ML-r²SCAN+rVV10 gives 1L-PtTe2 in contact with NbS2 an unrelaxed work of adhesion of 0.40 J/m2.
ML-r²SCAN+rVV10 gives monolayer BiOI on AuIn2(111) an unrelaxed work of adhesion of 0.30 J/m2.
ML-r²SCAN+rVV10 predicts that 1L-MoSe2 in contact with Pb(111) has an unrelaxed work of adhesion of 0.43 J/m2.
ML-r²SCAN+rVV10 predicts that 1L-BiOI in contact with NbC(100) has an unrelaxed work of adhesion of 0.46 J/m2.